Estimates, from a fitted model

# ML-estimated bandgap [eV]; ML-estimated Debye temperature θ_D [K]; ML-estimated highest optical mode frequency [cm⁻¹]; ML-estimated thermal conductivity [W m⁻¹ K⁻¹]
Fe0.75Zn0.25Gd2O4 = 2.78 380 682 2.25
Cs2TlAsF6 = 4.13 157 538 0.57
MgAl4ZnO8 = 6.93 806 798 8.5
Pt0.97S1.5O0.5 = 1.03 240 563 21.6
KIn(BrO3)4 = 4.78 222 866 1.25
ScV0.92Ti0.08O4 = 3.36 500 914 5.4
BiCuOS0.43Se0.57 = 0.91 260 448 0.84
AlPbNO6 = 3.16 349 1297 3.66